ML estimates (not first-principles results):

Calculations on an As dopant on a Se site (As$_\text{Se}$) in K$_{3}$NbSe$_{4}$ (Pnma) with ML-r2SCAN+rVV10 with HSE06 band edges (remark: further charges may be stable) yield a trap level E$_{t}$ − E$_{v}$ (0/+1) of 0.60 eV.
Calculations on a native O interstitial (O$_\text{i}$) in ZnTiO$_{3}$ (R$\bar{3}$c) with ML-DD-RSH-CAM (remark: further charges may be stable) yield a trap level E$_{t}$ − E$_{v}$ (0/+1) of 1.63 eV.